{"compound": "Sc4HfAl3", "space_group": "P3m1", "method": "ML-r2SCAN meta-GGA", "ε_2^inter(1 eV)": 32.0}
{"compound": "Ca5InGaSi", "space_group": "P4/mmm", "method": "ML-r2SCAN meta-GGA", "ε_2^inter(1 eV)": 21.5}
{"compound": "Ca4Nb5NiPt3", "space_group": "Cmcm", "method": "ML-r2SCAN meta-GGA", "ε_2^inter(1 eV)": 33.5}
{"compound": "ThScSe", "space_group": "P4/nmm", "method": "ML-r2SCAN meta-GGA", "ε_2^inter(1 eV)": 32.6}
{"compound": "Ba2PdSi3", "space_group": "Fmmm", "method": "ML-r2SCAN meta-GGA", "ε_2^inter(1 eV)": 20.3}
{"compound": "Y6TeSe5", "space_group": "C2/m", "method": "ML-r2SCAN+rVV10", "ε_2^inter(1 eV)": 19.0}
{"compound": "Sn5Ga2Bi2", "space_group": "Cmce", "method": "ML-r2SCAN+rVV10", "ε_2^inter(1 eV)": 92}
{"compound": "Ga5Pt5N8", "space_group": "C2221", "method": "ML-r2SCAN meta-GGA", "ε_2^inter(1 eV)": 12.3}
{"compound": "YGaAu2", "space_group": "I4/mmm", "method": "ML-r2SCAN meta-GGA", "ε_2^inter(1 eV)": 43.3}
{"compound": "Sc2RhCd2", "space_group": "I4/mmm", "method": "ML-r2SCAN meta-GGA", "ε_2^inter(1 eV)": 31.6}
{"compound": "TiNb3Zn2N3", "space_group": "Pm", "method": "ML-r2SCAN meta-GGA", "ε_2^inter(1 eV)": 36.1}
{"compound": "SrAg2P2", "space_group": "I4/mmm", "method": "ML-r2SCAN meta-GGA", "ε_2^inter(1 eV)": 9.4}
{"compound": "LaPd6Ga4", "space_group": "P-6m2", "method": "ML-r2SCAN meta-GGA", "ε_2^inter(1 eV)": 36.3}
{"compound": "ScTl", "space_group": "Pm-3m", "method": "ML-r2SCAN meta-GGA", "ε_2^inter(1 eV)": 34.1}
{"compound": "La4Hf28GeAu", "space_group": "I4/mmm", "method": "ML-r2SCAN meta-GGA", "ε_2^inter(1 eV)": 44.6}
{"compound": "Y4GeSeS2", "space_group": "P2/m", "method": "ML-r2SCAN meta-GGA", "ε_2^inter(1 eV)": 5.54}
{"compound": "Mg16Al9Cu3", "space_group": "R-3", "method": "ML-r2SCAN meta-GGA", "ε_2^inter(1 eV)": 84}
{"compound": "Pd15Sn4Se", "space_group": "P4/mmm", "method": "ML-r2SCAN meta-GGA", "ε_2^inter(1 eV)": 49.4}
{"compound": "LaCuAl", "space_group": "C2/m", "method": "ML-r2SCAN meta-GGA", "ε_2^inter(1 eV)": 34.8}
{"compound": "YGeBi", "space_group": "P-62m", "method": "ML-r2SCAN meta-GGA", "ε_2^inter(1 eV)": 35.1}
{"compound": "Mn6Fe2Ni8RuPt16", "space_group": "Pmm2", "method": "ML-r2SCAN meta-GGA", "ε_2^inter(1 eV)": 42.3}
{"compound": "CaZrIrAg", "space_group": "P4mm", "method": "ML-r2SCAN meta-GGA", "ε_2^inter(1 eV)": 28.3}
{"compound": "Sr2La2MnAl3", "space_group": "P4/nmm", "method": "ML-r2SCAN meta-GGA", "ε_2^inter(1 eV)": 30.1}
{"compound": "Sc2TaCo3", "space_group": "Cmmm", "method": "ML-r2SCAN meta-GGA", "ε_2^inter(1 eV)": 14.5}